formula	symmetry	method	electrical resistivity at 300 K [μΩ cm]
Sr3Hf2Ga5Pd10	R-3	ML-r2SCAN	55
TbNi4B	P6/mmm	ML-r2SCAN	18.3
TiTa2C3	P6/mmm	ML-PBEsol with spin–orbit coupling	24.2
LaY8Ni12Au3	F-43m	ML-r2SCAN	67
Pt5GaSi	P4/mmm	ML-r2SCAN	20.4
ScTi2Al3	I4/mmm	ML-PBEsol	30.8
TbCoC	P4_2/mmc	ML-r2SCAN	39.4
ordered Ta0.75Nb0.25TiC	Imma	ML-r2SCAN	26.4
ordered Zr0.6Ti0.4CuP2	P4/nmm	ML-r2SCAN	31.5
NbInSn	Fdd2	ML-r2SCAN	36.2
La3Bi2Te	Immm	ML-PBEsol	24.7
Sc5SnC2	I4mm	ML-r2SCAN	67
Ti3Mn2CuSnS5	P2/m	ML-r2SCAN	100
YRhAl	Pnma	ML-r2SCAN	40.5
Ta2Zn	I4/mcm	ML-PBEsol with spin–orbit coupling	36.9
TaN (tantalum(III) nitride)	P-6m2	ML-PBEsol	21.9